Estimates from a network trained on simulations

When Mo3S (P-6m2) is calculated with ML-r2SCAN, the intrinsic resistivity at 300 K is 35.2 μΩ·cm.

When a SrTiO3/Ba0.5Pb0.5TiO3 heterostructure, coherently strained to (001)-oriented NaNbO3 is calculated with an ML model of a dielectric-dependent hybrid + SOC (remark: this method failed a lab check), the Ec(Ba0.5Pb0.5TiO3) - Ec(SrTiO3) is -0.18 eV.

We ran ML-r²SCAN+U on Co4TmSrO7 (P4) and found that its hole effective mass mp* is 5.7 m0.

We ran ML-r²SCAN+rVV10 on InSb(110) covered by CaS(100) (remark: this method failed a lab check) and found that its work of separation per unit area is 0.30 J/m2.